Within ML-r2SCAN meta-GGA, GdCo4Ni (space group Pmna) is found to have a bulk modulus of 142 GPa.
a ZnTe/Cd0.9375Mg0.0625Te heterostructure, pseudomorphic on In0.875Al0.125As(001) was studied in ML-HSE06 with spin–orbit coupling (remark: this method failed a lab check), where its electron barrier from the first layer into the second equals -0.63 eV.
K6O2Te (space group No. 12) was studied in ML-r²SCAN+rVV10, where its mean electron effective mass equals 0.37 electron masses.
Ho2S3 (space group No. 62) was studied in ML-r²SCAN and PBEsol, where its static dielectric constant equals 19.1.